crystal; functional; remark; result
RuZn₃ on a diamond (110) substrate; ML-r2SCAN with HSE06 band edges; this method failed a lab check; n-SBH 4.32 eV
amorphous Si56La40Ti4 oxide; ML-HSE06; a learned potential made the glass; predicted electronic band gap taking tail states into account 5.35 eV